Ti2Si (P-6m2, no. 187)
functional: ML-r²SCAN, quasi-harmonic to first order
r2SCAN-calculated average linear thermal expansivity at room temperature: 8 ppm/K

C13H9CoNO5 (C2/c, no. 15)
functional: ML-r²SCAN+rVV10
hole effective mass: 17 m_e

Sr2MnGaSe5 (P1), (112) surface, from the bulk band edges
functional: ML-r²SCAN+rVV10
VBM depth below vacuum: 5.3 eV

Bi2SeS2 (R-3m), (02-21) surface
functional: ML-r²SCAN
VBM depth below vacuum: 5.6 eV